Crystal & Space group & System & Method & Remark & Result \\
\hline
Fe$_{15}$Ti$_{6}$Si$_{8}$B$_{3}$I & Cmcm & - & ML-DFT-PBEsol & - & electrical resistivity at 300 K 107 μΩ-cm \\
Ga$_{8}$Ba$_{8}$PN$_{7}$O$_{8}$ & P1 & - & ML-GW (G0W0@r2SCAN) & - & predicted E$_{g}$ 2.97 eV \\
tetragonal Nb$_{5}$Se$_{4}$ (100)/orthorhombic MoO$_{3}$ (100) interface & - & - & ML-r2SCAN+rVV10 & this method failed a lab check & interface separation energy 0.76 J m⁻² \\
hexagonal GdInO$_{3}$ (10$\bar{1}$0)/tetragonal Ta$_{2}$B (001) interface & - & - & ML-r2SCAN+rVV10 & this method failed a lab check & interface separation energy 3.18 J m⁻² \\
amorphous Ge$_{0.19}$As$_{0.25}$Se$_{0.56}$ & - & - & an ML model of a learned potential & - & mass density ρ$_{m}$ 4.14 g/cm3 \\
film of tetragonal BaTiO$_{3}$ (110) on tetragonal Sr$_{2}$TiO$_{4}$ (001) & - & - & ML-r2SCAN+rVV10 with HSE06 band edges & - & valence band discontinuity ΔE$_{v}$ (positive if higher in BaTiO$_{3}$) -1.01 eV \\
Ag2MgGeTe4 & Pc & - & ML-r2SCAN+rVV10 & - & static relative permittivity 11.2 \\
a-SiO$_{2}$/(Sn,Al)O$_{x}$/a-HfO$_{2}$ (Sn:Al = 75:25 in the interlayer) & - & - & ML-DFT-r2SCAN & a learned potential made the glass; this method failed a lab check; the HfO2 is largely crystalline & ΔV$_{T}$ 0.023 V \\
Y12Ti3UO28 & C2/m & (010) surface & ML-DFT-r2SCAN & - & ionization energy 4.81 eV \\
amorphous calcium boron oxynitride (B/(Ca+B) = 0.32, N/(N+O) = 0.19) & - & - & ML-r2SCAN+rVV10 & a learned potential made the glass & formation energy E$_{f}$ -2.72 eV/atom \\
CuAg$_{2}$Nb & Pmmn & - & ML-DFT-r2SCAN & - & formation energy 0.15 eV/atom \\
Pt$_{8}$IrV$_{2}$ & Amm2 & - & ML-DFT-r2SCAN & - & formation energy -0.35 eV/atom \\
ThGaTe$_{3}$ (0001) & R$\bar{3}$ & from the bulk band edges & ML-DFT-r2SCAN & - & ionization energy 5.51 eV \\
hexagonal CdSe (11$\bar{2}$0)/monoclinic Nb$_{2}$O$_{5}$ (001) interface & - & - & ML-r2SCAN+rVV10 & this method failed a lab check & interface separation energy 0.41 J m⁻² \\
LiMg$_{2}$Co$_{3}$Te$_{2}$Ru$_{10}$ & C2/m & - & ML-DFT-r2SCAN & - & formation energy 0.05 eV/atom \\
Ir$_{3}$AgCr$_{3}$Y$_{4}$ & P2$_{1}$/m & - & ML-DFT-r2SCAN & - & electrical resistivity at 300 K 112 μΩ-cm \\
amorphous P$_{0.78}$Si$_{0.22}$O$_{2.39}$ & - & - & ML-DFT-r2SCAN & a learned potential made the glass & zero-frequency dielectric constant 4.80 \\
InTi$_{2}$Se (0001) & P6$_{3}$/mmc & - & ML-DFT-r2SCAN & - & E$_{vac}$ − E$_{F}$ 4.54 eV \\
Co$_{2}$Sc$_{2}$Si (001) & Immm & - & ML-DFT-r2SCAN & - & DFT-r2SCAN adsorption energy of atomic fluorine -2.87 eV \\
Mg4Nb8B12O3 & R-3 & (01-15) surface & ML-DFT-r2SCAN & - & surface energy σ 2.32 J m⁻² \\
Tl$_{2}$SrO$_{4}$ & Cc & - & ML-DFT-r2SCAN & - & hole effective mass m$_{p}$* 3.7 m_e \\
NbGe2 on CdZnTe2(110) & - & - & ML-DFT-r2SCAN & - & interfacial energy 1.19 J m⁻² \\
Pd2S3 & Cmc21 & - & ML-r2SCAN+rVV10 & - & hole effective mass m$_{p}$* 0.95 m_e \\
Sr$_{3}$CdO$_{4}$ & Cmmm & cadmium-site potassium & ML-DD-RSH-CAM & further charges may be stable & (0/−) level relative to the valence band maximum 1.46 eV \\